Calculated results with some random noise added

1. polar orthorhombic HfO2, Si_Hf-O_i pair: approximate HSE06 (remark: the host may rearrange around O_i(+2)) fixed-charge binding energy for Si_Hf(0) + O_i(+2) → Si_Hf–O_i(+2) 1.55 eV
2. 4H-SiC, single P atom replacing C in the first coordination shell of Cl at a site normally held by C: approximate HSE06 binding energy (positive if they attract) (Cl_C(-1) + P_C(+1) → Cl_C–P_C(0)) 0 eV
3. SiGe, ordered as zinc blende (the real alloy is random), Sb on Si's site next to a vacancy of Si: approximate HSE06 (remark: Sb_Si–v_Si(0) can rearrange into a lower defect; Sb_Si–v_Si can rearrange into a lower defect) E_B (neutral) 0.92 eV
4. wurtzite ZnO in P63mc, Na occupying one Zn site immediately neighbouring Ag on the Zn sublattice: approximate HSE06 (remark: a level of Na_Zn may be missing) binding energy (positive if they attract) (Ag_Zn(+1) + Na_Zn(-1) → Ag_Zn–Na_Zn(0)) 0.28 eV
5. zinc-blende GaAs, Si on Ga's site next to Si on Ga's site: approximate HSE06 binding energy (positive if they attract) (Fermi level at mid-gap) -0.32 eV
6. monoclinic ZrO2, nearest-neighbour pair of F occupying one O site and a single F atom replacing O: approximate HSE06 binding energy of the neutral pair 0.54 eV
7. zinc-blende InP, N on P's site next to P on In's site: approximate HSE06 binding energy (positive if they attract) (N_P(0) + P_In(0) → N_P–P_In(0)) 1.05 eV
8. alpha-quartz SiO2, Ga_Si-P_Si complex: approximate HSE06 binding energy (positive if they attract) (Fermi level at mid-gap) 1.68 eV
9. C-type Y2O3, single O vacancy as a nearest neighbour of the Y vacancy: approximate HSE06 fixed-charge binding energy (q = -1) 2.85 eV
10. wurtzite GaN, vacancy left by a missing N atom next to the Cd_Ga substitutional defect: approximate HSE06 binding energy evaluated at the valence band's top 1.67 eV
11. c-BN, N vacancy and C substituting for N side by side: approximate HSE06 (remark: C_N–v_N can rearrange into a lower defect; v_N can rearrange into a lower defect) binding energy (positive if they attract) (between neutral defects) 4.5 eV
12. romarchite (SnO), complex of an Y atom occupying a Sn site and a H_i interstitial: approximate HSE06 neutral-state association energy 1.61 eV
13. silicon, interstitial Co beside a Sn_Si substitution: approximate HSE06 stabilization energy of the pair in Sn_Si(0) + Co_i(+1) → Sn_Si–Co_i(+1) 0.31 eV
14. Hf0.5Zr0.5O2 in hafnia's polar orthorhombic form, with Hf and Zr in alternate (001) planes, nearest-neighbor pair of tungsten in place of one hafnium atom and a scandium atom occupying a hafnium site: approximate HSE06 (remark: some electrons of Sc_Hf–W_Hf(-4) may be the host's own; some electrons of W_Hf(-3) may be the host's own) reaction energy gain for Sc_Hf(-1) + W_Hf(-3) → Sc_Hf–W_Hf(-4) -0.44 eV
15. InGaZnO4 in P2/m, 1NN complex of the Al_Zn substitutional defect with a single Al atom replacing Ga, an ordered alloy: approximate HSE06 fixed-charge binding energy (q = +1) -0.43 eV
16. sinoite (Si2N2O), N on O's site next to interstitial H: approximate HSE06 fixed-charge binding energy (q = +1) 0.81 eV
17. bixbyite In2O3 in Ia-3, F_O-N_O complex: approximate HSE06 complex binding energy, F_O(+1) + N_O(+2) → F_O–N_O(+3) -0.63 eV
18. 2H-WSe2, nearest-neighbour configuration of a single Se vacancy and one Re atom in place of a host W atom: approximate HSE06 (remark: the donor level of Re_W is probably too deep) binding energy (positive if they attract) (between neutral defects) 0.5 eV
19. wurtzite AlN, Ge on Al's site next to Ti on Al's site: approximate HSE06 charge-neutral pair binding energy 0.76 eV
20. bixbyite Sc2O3, nearest-neighbor pair of a vacant scandium site and nitrogen at an oxygen site: approximate HSE06 (remark: the host may rearrange around v_Sc(+2); a lower state of v_Sc(+2) may be missing) binding energy (Fermi level at the host's own trapped hole's level) 4.1 eV
21. beta-Ga2O3, O at an interstitial site and substitutional Ge on the Ga site side by side: approximate HSE06 complex binding energy with E_F at the host's own trapped hole's level -0.61 eV
22. α-Al2O3, F_O-V_O complex: approximate HSE06 binding energy (positive if they attract) (F_O(-1) + v_O(0) → F_O–v_O(-1)) 1.54 eV
23. 2H-MoS2 in P63/mmc, nearest-neighbor pair of a Mo vacancy and F in place of one S atom: approximate HSE06 binding energy (attraction positive) for F_S(+1) + v_Mo(-1) → F_S–v_Mo(0) 2.13 eV
24. quartz-type GeO2, nearest-neighbour pair of the P_Ge substitutional defect and P at a site normally held by Ge: approximate HSE06 (remark: the host may rearrange around P_Ge–P_Ge(0); the host may rearrange around P_Ge(-1)) complex binding energy with E_F at the conduction band's bottom 0.59 eV